Rough figures, taken from calculations and perturbed at random.

[approximate HSE06] The metastable E_CBM - E(0/1-) for Mg on B's site next to interstitial H in BN (F-43m) is about 0.1 eV.
Density functional theory with approximate r2SCAN with HSE06 band edges puts the ΦBp for a TiTe contact to 6H-SiC(0001) (remark: this method failed its lab check) at 2.66 eV.
For the migration barrier for 3D percolation of Ag migration by the interstitial mechanism in GaAs (F-43m, zinc-blende, charge +1), approximate r²SCAN yields about 0.20 eV.
Entry for vacancy-assisted diffusion of substitutional C on Ge sites in diamond-cubic germanium (neutral) (remark: The final single points moved r2SCAN's barrier by -0.16 eV, so it depends on the k-points, or on which electronic state a run finds; At the lowest form or the saddle a carrier is only weakly bound, and spreads over much of the supercell): approximate HSE06 maximum E_saddle among steps that move the dopant = about 2.21 eV.
In this work, the complex binding energy (isolated defects minus complex) for neutral defects for interstitial H next to interstitial H in CaF2 (Fm-3m) at the approximate HSE06 level is about 3.88 eV.
With exchange and correlation described by approximate r²SCAN, the migration barrier for 3D percolation for Zr migration by the interstitial mechanism in C (Fd-3m, diamond-cubic, charge 0) (remark: r2SCAN's barrier changed by +0.37 eV from the smaller supercell to the larger, so it may not be converged in the cell's size) is about 3.0 eV.
The value we adopt for the approximate r2SCAN with HSE06 band edges ΦBp of a Ti5Si3 contact to Si(111), with segregated Hf (remark: this method failed its lab check) is 0.84 eV.
For a film of hexagonal MoSe2(0001) on orthorhombic CoAsS(010), the ΔEc (MoSe2 relative to CoAsS) at the approximate r2SCAN+rVV10 with HSE06 band edges level of theory is 0.29 eV.
Turning to the Zn-Zr pair (Zn_Ga–Zr_Ga) in beta-gallium sesquioxide (C2/m), the approximate HSE06 complex binding energy (isolated defects minus complex) for Fermi level at the host's own trapped hole's level amounts to 0.06 eV.
The short answer is that the approximate r²SCAN E_seg (from bulk Si) for B substituting for Ge or Si at the Ge/Si(001) heterointerface (0.84×10¹⁴ per cm²) is -0.26 eV.
The approximate HSE06 data give the complex binding energy (isolated defects minus complex) for neutral defects for the Li-vacancy pair (Li_Zn–v_Zn) in sphalerite zinc monoselenide (remark: Li_Zn–v_Zn can rearrange into a lower defect) as about 1.0 eV.
In approximate HSE06+SOC, the ΔEv (In0.0625Ga0.9375As relative to Al0.625Ga0.375As) associated with the In0.0625Ga0.9375As/Al0.625Ga0.375As heterojunction grown on GaAs(001) is about 0.5 eV.
The approximate HSE06 functional places the complex binding energy (isolated defects minus complex) for Fermi energy at the conduction band edge for the S-vacancy pair (S_C–v_C) in 4H-carborundum at about 1.73 eV.
According to approximate r²SCAN, the work of separation W_sep without relaxation for a film of Ba3Ir on a-Al2O3 (remark: a learned potential made the glass) equals about 2.08 J m⁻².
Approximate HSE06 metastable acceptor ionization energy (0/1-) for the Ga-Y pair (Ga_Hf–Y_Zr) in ordered Hf0.5Zr0.5O2 (Pc, an ordered alloy): about 1.70 eV.
Property: complex binding energy (isolated defects minus complex) for (F_i–H_i)⁰ formed from F_i¹⁻ + H_i¹⁺; system: interstitial F next to interstitial H in bixbyite In2O3 (Ia-3) (remark: F_i can rearrange into a lower defect); approximate HSE06 value: 0.8 eV.
